Estimates from a network trained on simulations for materials that may not exist

ML-r²SCAN+rVV10 run on amorphous Te63Sb37 oxide (remark: a learned potential made the glass) finished: dens. = 5.6 g/cc